# Learned estimates of DFT results (not calculations)

α-YbPdSn / ML-r2SCAN / free-carrier plasma frequency 3.03 eV